Estimated by a model fitted to DFT

ML-estimated HSE06 gives the 0 state of Ni on the Si site paired with a Si vacancy in SiC (4H) a hopping barrier for long-range diffusion of 4.72 eV.